Learned estimates of DFT results for known or invented materials:

P4/mmm NbRu(110) on P42/mnm GeO2(100) | ML-r2SCAN+rVV10 with HSE06 band edges (remark: this method failed a lab check) | Schottky barrier height for electrons 0.0 eV
GeAsSe [Pnna] | ML-r2SCAN+rVV10 | isotopically pure average lattice thermal conductivity at 300 K (r2SCAN, BTE) 4 W/mK
LaRbO₂ [R3̄m], (011̄2) surface plane | ML-r2SCAN | surface energy 0.5 J m-2
amorphous La39N52H9 at 2.346 g/cm³ | ML-r2SCAN+rVV10 (remark: a learned potential made the glass) | energy of formation from the elements -1.5 eV per atom
Cd7Be8SnO16 [I-4], F on O's site | ML-HSE06 (remark: further charges may be stable) | (+/0) CTL above the VBM 1.5 eV
Zn₈Ga₁₆Ag₃₅Ir₅ [R3] | ML-r2SCAN | plasma energy 3.8 eV
crystalline Hf₃WC₄/amorphous HfO₂ | ML-r2SCAN (remark: a learned potential made the glass; this method failed a lab check) | EWF 4.0 eV
HfAu₃ [P6₃/mmc], Auᵢ diffusion, path: the easiest | ML-r2SCAN on a learned potential's paths | migration barrier 0.2 eV
Pr₄GeC₁₅N₁₂ [P1] | ML-r2SCAN | formation energy from the elements -0.3 eV per atom
Sb [R3̄m], dilute Ir impurity | ML-r2SCAN+rVV10 | impurity solution energy relative to its pure element 0.8 eV
Ca₃ErCoB₂C₁₇ [Amm2] | ML-r2SCAN (remark: 4f levels left out) | estimated energy band gap 0.0 eV
Ca3La8MgGe4O24 [C2221] | ML-r2SCAN+rVV10 | estimated energy band gap 4.4 eV